# A fitted model's guesses for known or invented materials

1. hexagonal Mg(0001)/rhombohedral BaTiF₆(112̄0) interface: ML-r2SCAN+rVV10 interface dipole -0.72 eV
2. cubic V₃Si(100)/tetragonal Cu₂CdGeSe₄(001) interface: ML-r2SCAN+rVV10 interface dipole -0.96 eV
3. cubic CsPbBr₃(110)/cubic Si(111) interface, lattice match 4: ML-r2SCAN+rVV10 interface dipole -0.15 eV
4. orthorhombic BaMgF₄(010)/vacancy-ordered double perovskite Cs₂ZrCl₆(110) interface: ML-r2SCAN+rVV10 interface dipole 0.10 eV
5. rock-salt NdTe(100)/orthorhombic Sb₂S₃(100) interface: ML-r2SCAN+rVV10 interface dipole -1.14 eV
6. trigonal Si₃N₄(101̄0)/half-Heusler YNiSb(110) interface: ML-r2SCAN+rVV10 interface dipole 1.07 eV
7. Fm-3m Pt(110) on P63/mmc WSe2(0001): ML-r2SCAN+rVV10 interface dipole 0.97 eV
8. spinel Co₃O₄(110)/hexagonal InN(101̄0) interface, lattice match 3: ML-r2SCAN+rVV10 interface dipole 0.23 eV
9. 4H SiC(101̄0)/cubic CsF(100) interface: ML-r2SCAN+rVV10 interface dipole 3.00 eV
10. cubic LaRh₂(111)/post-perovskite CaPtO₃(010) interface: ML-r2SCAN+rVV10 interface dipole -2.00 eV
11. Pnnm OsP2(101) on F-43m ZnS(100), fit 2: ML-r2SCAN+rVV10 interface dipole -0.57 eV
12. C2221 BaNb2O6(001) on P-43m Cu3NbS4(100): ML-r2SCAN+rVV10 interface dipole -0.13 eV
13. tetragonal BaHfN₂(001)/cubic PbSe(110) interface: ML-r2SCAN+rVV10 interface dipole -2.15 eV
14. C15 YPt₂(111)/rhombohedral LiTaO₃(112̄0) interface: ML-r2SCAN+rVV10 interface dipole -0.63 eV
15. anti-ThCr2Si2-type La₂BiO₂(101)/GaSe(0001) (P6₃/mmc) interface: ML-r2SCAN+rVV10 interface dipole -1.60 eV
16. orthorhombic CaB₂O₄(001)/tetragonal CdSnP₂(100) interface: ML-r2SCAN+rVV10 interface dipole -0.85 eV